ML-r2SCAN+rVV10 gives the NbO (110)–Ir (001) interface (remark: this method failed a lab check) an ideal work of separation of 4.51 J/m².
ML-DFT-r2SCAN gives fluorine in molybdenum at 850 K a Gibbs free energy of grain boundary segregation of -2.63 eV.
ML-DFT-r2SCAN predicts that a neutral Pt vacancy (V_Pt) in cubic Pt2Ga [Fm-3m, cubic] (Pt-rich conditions) has a formation enthalpy of 0.96 eV.
ML-DFT-r2SCAN predicts that tetragonal Ca3Ru2Ga [P4/mmm, tetragonal] has an unscreened plasma frequency of 4.57 eV.
ML-DFT-r2SCAN predicts that YIr2 on top of ZnS (001) has a specific interfacial energy of -0.12 J/m².
ML-DFT-r2SCAN predicts that amorphous Te-S-Sn-Ge (38 at.% S, 16 at.% Sn and 5 at.% Ge, balance Te) (remark: a learned potential made the glass) has a DC dielectric constant of 21.8.
ML-DFT-r2SCAN gives tetragonal Ti10Sn9Hf [P4/m, tetragonal] a formation energy per atom of -0.35 eV atom⁻¹.
an ML model of the study of adsorption in HSE06+D4 (starting from r2SCAN+rVV10's structures) gives a (1 1 1)-oriented cubic Al16Fe3Ir12Se surface [P-43m, cubic] a sulfur adsorption energy E_ads at the HSE06-D4 level of -2.08 eV.